Neural-network predictions for materials that may not exist:

| Crystal | Symmetry | Case | Theory | Remark | Result |
|---|---|---|---|---|---|
| YSn2Ni4 | Cmcm | - | ML-r2SCAN+rVV10 | - | plasma frequency 3.35 eV |
| V3CrGa2C2 | P3m1 | - | ML-DFT (r2SCAN) | - | bulk modulus 172 GPa |
| CuAlO2 | R-3m | Si-on-Al substitution (Si_{Al}) | ML-DD-RSH-CAM | further charges may be stable | transition level above valence band (+1/0) 4.20 eV |
| GaP(111)B [F-43m]/SrN6(001) [Fddd] | - | - | ML-r2SCAN+rVV10 with HSE06 band edges | - | valence offset (film less substrate) 2.37 eV |
| amorphous SiO2/HfO2 with a mixed-oxide dipole layer (75% Tb, 25% Sc) | - | - | ML-DFT (r2SCAN) | a learned potential made the glass; this method failed a lab check; the HfO2 is largely crystalline | threshold shift -0.359 V |
| Si(110) with a LaC2 overlayer, with Zr segregation | - | - | ML-r2SCAN with HSE06 band edges | this method failed a lab check | electron barrier 0.39 eV |
| Mn8Cu14O4 | P1 | - | ML-hybrid DFT (HSE06) | - | estimated band gap 0.00 eV |
| SiGe(110) with a TaNi2 overlayer | - | - | ML-DFT (r2SCAN) | - | interface energy 0.44 J/m² |